# Machine-learning estimates (not calculations)

[ML-r2SCAN meta-GGA] monoclinic zirconium nitride Zr14N19 (C2/m): shear modulus = 101 GPa
[ML-HSE06 hybrid DFT] orthorhombic InAg2AsSe4 (I222): predicted band gap = 0.65 eV
[ML-r2SCAN meta-GGA] trigonal palladium zirconium telluride PdZrTe2 (P3m1): predicted band gap = 0.06 eV
[ML-r2SCAN meta-GGA] amorphous As36Ge5S39Se20 (remark: a learned potential made the glass): static relative permittivity = 9.1
[ML-r2SCAN+rVV10 with HSE06 band edges] film of RbPrSe2(10-11) on InGaZnO4(11-20) (remark: 4f levels left out): VBO (RbPrSe2 relative to InGaZnO4) = 1.51 eV
[ML-r2SCAN+rVV10] triclinic Cd6In3HgSb3Te7 (P1), at 300 K: isotope-pure lattice thermal conductivity (LTC) = 1.33 W m-1 K-1
[ML-r2SCAN+rVV10 with HSE06 band edges] film of AgInTe2(001) on InP(110), coincidence cell 2: VBO (AgInTe2 relative to InP) = 0.52 eV
[ML-r2SCAN meta-GGA] Sr3Pt on top of HfSiO4, interfacial oxygen 2 nm⁻² (remark: a learned potential made the glass; this method failed a lab check): EWF = 3.69 eV
[ML-r2SCAN meta-GGA] amorphous SiO2/HfO2 interface modified by an oxide layer of 75 at.% Tc and 25 at.% Ga on a cation basis (remark: a learned potential made the glass; this method failed a lab check; the HfO2 is largely crystalline): shift in threshold voltage = -0.117 V
[ML-r2SCAN+rVV10] orthorhombic calcium zinc hafnium nitride Ca3ZnHfN4 (Pnna), (001) surface plane: E_surf = 1.27 J/m²
[ML-r2SCAN meta-GGA] orthorhombic SiAs2 (Pbam), (010) surface plane: ionization potential (IP) = 5.35 eV
[ML-r2SCAN+rVV10 with HSE06 band edges] film of TiS3(10-1) on In2Se3(10-10): VBO (TiS3 relative to In2Se3) = 0.41 eV
[ML-r2SCAN meta-GGA] C-doped Ru at 650 K: grain-boundary segregation free energy ΔG_seg = -1.07 eV
[ML-r2SCAN meta-GGA] Ta3Y on top of Al2O3 (remark: a learned potential made the glass): unrelaxed work of adhesion = 3.16 J/m²
[an ML model of a learned potential] amorphous germanium-tellurium-selenium (21 at.% Ge, 59 at.% Te and 20 at.% Se): mass density = 5.04 g/cm3
[ML-r2SCAN meta-GGA] rhombohedral strontium gallium oxide SrGaO3 (R3), at 300 K: isotope-pure lattice thermal conductivity (LTC) = 2.47 W m-1 K-1
[ML-r2SCAN meta-GGA] Hg-doped Co at 500 K: grain-boundary segregation free energy ΔG_seg = -0.72 eV
[ML-r2SCAN meta-GGA] tetragonal copper scandium oxide Cu2ScO4 (I41/amd): shear modulus = 43.8 GPa
[ML-HSEsol] orthorhombic strontium germanide Sr2Ge (Pnma) (remark: without LO-TO splitting): highest Γ-point phonon frequency = 166 1/cm
[ML-HSE06 hybrid DFT] orthorhombic thallium bismuth selenide Tl3BiSe3 (Pca21): predicted band gap = 1.14 eV
[ML-r2SCAN meta-GGA] rhombohedral intermetallic Zr2Pt3In (R-3m), (0001) surface plane: E_surf = 1.27 J/m²
[ML-HSE06 hybrid DFT] SrBiCuS3 (Pnma), Sr vacancy (remark: further charges may be stable): E(+1/0) - E_VBM = 0.09 eV
[ML-r2SCAN with HSE06's shift] amorphous In53Ga31B16 oxide (remark: a learned potential made the glass; this method failed a lab check): predicted optical band gap Eg from the Tauc plot = 2.72 eV
[ML-r2SCAN meta-GGA] monoclinic Ge3O2Cl2 (P21/c): electronic contribution to the dielectric constant = 4.41
[ML-r2SCAN meta-GGA] Cu24Si7Ta (Imm2): bulk modulus B = 165 GPa
[ML-r2SCAN+rVV10] tetragonal thallium gallium oxide TlGaO2 (I4/mcm), V_Tl^{×}, Tl-rich: formation enthalpy = 1.75 eV
[ML-r2SCAN+rVV10] orthorhombic barium lanthanum selenide BaLa3Se4 (Cmmm): formation energy per atom = -2.29 eV atom⁻¹
[ML-r2SCAN+rVV10] triclinic barium aluminum oxide Ba3Al2O6 (P1): shear modulus = 32.6 GPa
[ML-HSE06 hybrid DFT] Cu2BeSnSe2S2 (C2), Cu vacancy (remark: further charges may be stable): E(0/-1) - E_VBM = 0.06 eV
[ML-HSE06 hybrid DFT] CaZnTe2F8 (P32): predicted band gap = 3.61 eV
[ML-HSE06+SOC] Ge/Si0.65625Ge0.25Sn0.09375 heterojunction, strained to Si (110) (remark: this method failed a lab check): VBO (Ge relative to Si0.65625Ge0.25Sn0.09375) = 0.47 eV
[ML-r2SCAN meta-GGA] monoclinic SbO2F (Cc), at 300 K: isotope-pure lattice thermal conductivity (LTC) = 13.3 W m-1 K-1